Estimates, from a fitted model

For each compound: ML-estimated thermal conductivity [W/(m K)]; ML-estimated polycrystalline bulk modulus [GPa]; ML-estimated highest Γ-point phonon frequency [cm⁻¹]
Li0.85Ag0.15F is 2.3 64 491
trigonal Bi2 Ca1 Zn2 (P-3m1, trigonal) is 2.1 47.1 184
Sc4TiTe6Se2 is 1.0 38.9 280
Cu3 K2 O12 P4 is 2.1 34.7 1173
ZrNiC is 14 199 580
BeSe0.02S0.98 is 61 105 606
In1 Ir1 is 34 182 167
F4 Rb1 Y1 is 2.5 48.5 431